crystal  space group  method  interband ε2 at 0.75 eV
Hf2Mn2Cu3  C2/m, no. 12  ML-r2SCAN meta-GGA  50.6
Ni2RhHf3  P4/mmm  ML-r2SCAN meta-GGA  47.1
Al3Se  Cmmm, no. 65  ML-r2SCAN+rVV10  37.6
Y3Ni2RhSb3  Pnma, no. 62  ML-r2SCAN meta-GGA  21.6
MgPd8Al2  Immm, no. 71  ML-r2SCAN meta-GGA  47.3
WFeRhPd  I-4m2, no. 119  ML-r2SCAN meta-GGA  40.1
Sc2RuZn3  R-3m  ML-r2SCAN meta-GGA  32.9
SrV2  P63mc  ML-r2SCAN meta-GGA  44.7
P2Te  C2/m  ML-r2SCAN+rVV10  12.6
TiPt6Al5  P-1, no. 2  ML-r2SCAN meta-GGA  43.2
AsPtCuAl  P6_3mc, no. 186  ML-r2SCAN meta-GGA  16.4
Pd2P  Fm-3m, no. 225  ML-r2SCAN meta-GGA  16.8
Sr8Mg6PdPt  P4/mmm  ML-r2SCAN meta-GGA  25.7
Ca2La2Zn3Sn2  I4/mmm, no. 139  ML-r2SCAN meta-GGA  28.0
NbZrCSn  P63mc  ML-r2SCAN meta-GGA  38.8
MgIn2Sn3  Cmmm, no. 65  ML-r2SCAN meta-GGA  91
Pt3Al5Si  C2/c, no. 15  ML-r2SCAN meta-GGA  40.2
O2Au4Zn3Ge  P-4m2, no. 115  ML-r2SCAN meta-GGA  36.6
Sc3As2  Pnma, no. 62  ML-r2SCAN meta-GGA  25.5
Ba4Pd3Ag  P-6m2  ML-r2SCAN meta-GGA  19.0
Ac3Ti4Fe6Co  R3  ML-r2SCAN meta-GGA  49.1
Y4Nb2Al9Ag2Pd8  R-3m, no. 166  ML-r2SCAN meta-GGA  50.2
LaLuAl4  F-43m  ML-r2SCAN+rVV10  46.3
Ta3Ni2  I4/mmm, no. 139  ML-r2SCAN meta-GGA  40.3
CaPt2GeSi  I4mm, no. 107  ML-r2SCAN meta-GGA  42.4
PAg7Ga5  Imm2, no. 44  ML-r2SCAN meta-GGA  81
Sc5HfIn2  Pbam, no. 55  ML-r2SCAN meta-GGA  47.6
Sc2Zn4NiSi  Amm2, no. 38  ML-r2SCAN meta-GGA  35.5
Y4Zr6Zn3Pd2Ru9  Cm, no. 8  ML-r2SCAN meta-GGA  48.2
Zr3In4As6Au5  P4/mmm, no. 123  ML-r2SCAN meta-GGA  49.1
W2C3  Cm, no. 8  ML-r2SCAN meta-GGA  21.5
YRhSi3  I4mm, no. 107  ML-r2SCAN meta-GGA  32.1